Machine-learning estimates:

Within ML-HSE06, Li substituting for Sr (LiSr) in SrCaSn [Pnma] (remark: further charges may be stable) is found to have a transition level above valence band (0/-1) of 0.00 eV.
Within ML-r2SCAN, RbPaI6 [R-3m] is found to have an electronic permittivity of 4.18.
Ba2ZrSe4 [P21/m] (for T = 300 K) was studied in ML-r²SCAN+rVV10, where its isotopically pure lattice thermal conductivity equals 0.69 W/(m K).
Within ML-r2SCAN, Sn2MoO6 [P42/mnm] is found to have a mean lattice thermal conductivity with one isotope of each element at 300 K by the Boltzmann equation in r2SCAN of 21.0 W/(m K).